According to ML-DFT-r2SCAN, Ag3PdGe2 (space group Cmmm) has a theoretical density of 9.2 g cm⁻³.
According to ML-DFT-PBEsol, Li2AlSi2C (space group I4/mmm) has a theoretical density of 2.21 g cm⁻³.
At the ML-DFT-r2SCAN level, SrLaGaTiO6 (space group R3) shows a theoretical density of 6.21 g cm⁻³.
According to ML-DFT-r2SCAN, Lu5Pt9ZnSn4 (space group I-4) has a theoretical density of 14.1 g cm⁻³.
According to ML-DFT-r2SCAN, Sb4Sc3 (space group I4/mmm) has a theoretical density of 5.88 g cm⁻³.
At the ML-DFT-r2SCAN level, Ti2Ga3Ni (space group R-3m) shows a theoretical density of 6.97 g cm⁻³.
According to ML-DFT-r2SCAN, NpNi7As3Se (space group P4/mbm) has a theoretical density of 9.1 g cm⁻³.
According to ML-r²SCAN+rVV10, LaNbSe4 (space group P-1) has a theoretical density of 5.43 g cm⁻³.
At the ML-r²SCAN+U level, Ca12Fe3Co2O19 (space group Cmmm) shows a theoretical density of 3.92 g cm⁻³.
At the ML-r²SCAN+rVV10 level, GaPt3 (space group Pm-3m) shows a theoretical density of 18.5 g cm⁻³.
At the ML-r²SCAN+U level, CuNiBeO3 (space group P3m1) shows a theoretical density of 5.60 g cm⁻³.
At the ML-r²SCAN+rVV10 level, Ba3Co2F12 (space group Pn-3m) shows a theoretical density of 4.97 g cm⁻³.
At the ML-DFT-r2SCAN level, orthorhombic lanthanum lutetium oxide shows a theoretical density of 8.24 g cm⁻³.
According to ML-optB86b-vdW, La3Y3Bi10Te12S12 (space group Fdd2) has a theoretical density of 6.56 g cm⁻³.
At the ML-DFT-r2SCAN level, Yb3B6Ru2Pt4 (space group Imm2) shows a theoretical density of 13.0 g cm⁻³.
At the ML-DFT-r2SCAN level, Hf6Sn2O (space group P4/mnc) shows a theoretical density of 12.7 g cm⁻³.
At the ML-r²SCAN+rVV10 level, CoPt2Sb4 (space group P-3m1) shows a theoretical density of 10.7 g cm⁻³.
According to ML-r²SCAN+rVV10, Si8H4ClN2OTl (space group P21/c) has a theoretical density of 3.02 g cm⁻³.
According to ML-DFT-r2SCAN, Mg7Sn3N2 (space group Cmmm) has a theoretical density of 4.24 g cm⁻³.
According to ML-DFT-r2SCAN, Zr3GaSe2 (space group P63/mmc) has a theoretical density of 6.78 g cm⁻³.
According to ML-DFT-r2SCAN, Se8Bi (space group I41md) has a theoretical density of 5.31 g cm⁻³.
At the ML-r²SCAN+rVV10 level, RhSb7Te16 (space group C2) shows a theoretical density of 6.45 g cm⁻³.
According to ML-r²SCAN+rVV10, HgInAsS (space group P-4m2) has a theoretical density of 6.50 g cm⁻³.
At the ML-DFT-r2SCAN level, Mg3Sc21Fe16Si24 (space group Imm2) shows a theoretical density of 4.26 g cm⁻³.
According to ML-HSE06+D3, Mg4Sb2Se (space group R-3m) has a theoretical density of 4.04 g cm⁻³.
At the ML-r²SCAN+rVV10 level, Pt2Ga2Te5 (space group P63/mmc) shows a theoretical density of 7.92 g cm⁻³.
At the ML-DFT-r2SCAN level, Mg4Nb24Sn7Pb (space group I4mm) shows a theoretical density of 8.13 g cm⁻³.
At the ML-DFT-r2SCAN level, KNa11Tl4F24 (space group P1) shows a theoretical density of 4.60 g cm⁻³.
According to ML-DFT-r2SCAN, YTa2Se5N (space group Pc) has a theoretical density of 6.98 g cm⁻³.
At the ML-DFT-r2SCAN level, Te2CrGa3 (space group R-3m) shows a theoretical density of 5.87 g cm⁻³.
According to ML-r²SCAN+rVV10, HfSSe (space group P21/m) has a theoretical density of 6.78 g cm⁻³.
According to ML-DFT-r2SCAN, Li3TbLuIn3Sn3 (space group P-4m2) has a theoretical density of 7.10 g cm⁻³.